At the ML-DFT (r2SCAN) level, the (01-12) surface plane of K4Ra2La2Sn8Au3 (R-3m) shows a work function of 2.63 eV. According to ML-DFT (r2SCAN), C15H15O2RuS (P-1) has a bulk modulus of 10.3 GPa. At the ML-r²SCAN+rVV10 level, Fd-3m LaRh2(111) on Fm-3m CaS(100) (remark: this method failed a lab check) shows a work of separation of 1.16 J/m². At the ML-r²SCAN+rVV10 level, CaBi2Se4 (R-3m) shows an estimated band gap of 1.08 eV. According to ML-r²SCAN with HSE06 band edges, Re(O) in Pb2NbO2(SeO3)2Re (R-3m) (under the most favorable growth conditions for the defect) (remark: further charges may be stable) has a formation energy with Fermi level in mid gap of 5.24 eV. According to ML-DFT (r2SCAN), the Ca–Ti exchange defect in CaTi2O5 (C2/c) (charge: 0) has an energy to exchange two nearby atoms of 2.79 eV. At the ML-DFT (r2SCAN) level, the HfRh/β-Ga2O3(001) interface shows an interface energy of -2.38 J/m². According to ML-DD-RSH-CAM, N vacancy in YN (F-43m) (remark: further charges may be stable) has a transition level above valence band (+1/0) of 2.97 eV. At the ML-DFT (r2SCAN) level, amorphous Ni80Ta15La5 (remark: a learned potential made the glass; the modulus is about 15% above a fully relaxed glass's) shows a Young's modulus of 118 GPa. According to ML-DFT (r2SCAN), YTe on GaP(001) has an interface energy of -0.03 J/m². According to ML-DFT (r2SCAN), Lu2Ir3Si5 (Ibam) has a plasma energy in r2SCAN of 2.50 eV. At the ML-DFT (r2SCAN) level, Al2Re4B8Rh21 (Cm) shows a formation energy of -0.36 eV per atom. According to ML-r²SCAN+rVV10, CaY2Se4 (P2/m) has a mean lattice thermal conductivity with one isotope of each element at 300 K by the Boltzmann equation in r2SCAN of 5.3 W/(m K). At the ML-r²SCAN+rVV10 level, YAg(110) on SrTiO3(110) (remark: this method failed a lab check) shows a work of separation of 2.30 J/m². According to ML-hybrid DFT (HSE06), Mg(i) in MgMn2S4 (I41/amd) (remark: further charges may be stable) has a transition level above valence band (+1/0) of 1.26 eV. According to ML-hybrid DFT (HSE06), Ge(Cd) in CdGeSbP (Cc) (remark: further charges may be stable) has a transition level above valence band (+1/0) of 0.57 eV.